Surrogate-model predictions

crystal  symmetry  case  method  remark  result
Si  -  vacancy paired with N in an interstitial position  ML-predicted DFT-HSE06  shallow levels aren't counted  transition level above valence band (0/-1) 0.78 eV
h-BN  P63/mmc  Ag on B's site next to P on B's site  ML-DFT-HSE06  -  binding energy (positive if they attract) (Ag_B(0) + P_B(+2) → Ag_B–P_B(+2)) 0.98 eV